{"formula": "CaNaO4V", "sg": "Cmcm, no. 63", "xc": "ML-r2SCAN meta-GGA", "effective mass (holes) [m0]": 2.79}
{"formula": "AuRh", "sg": "Pm-3m, no. 221", "case": "(110) surface plane", "xc": "ML-r2SCAN meta-GGA", "E_ads(S) from r2SCAN [eV]": -1.90}
{"formula": "H10C9BrNO", "sg": "Cc, no. 9", "xc": "ML-r2SCAN+rVV10", "effective mass (holes) [m0]": 7.5}
{"formula": "amorphous Si7S93", "xc": "ML-r2SCAN+rVV10", "remark": "a learned potential made the glass", "modulus of elasticity in tension [GPa]": 10.6}